Q: What does ML-r²SCAN give for Ba2Sn3O8 (Pbcn)?
A: The electronic permittivity is 3.61.

Q: What does ML-HSE06 give for Ga4SiGeAs7P9 (P-1)?
A: The electronic permittivity is 10.2.

Q: What does ML-r²SCAN give for CuAg2BrCl2 (Cmc21)?
A: The electronic permittivity by r2SCAN is 4.46.

Task: estimate the ML-r2SCANh result for TlBaGeTaO6 (R3m).
Answer: electronic permittivity 4.94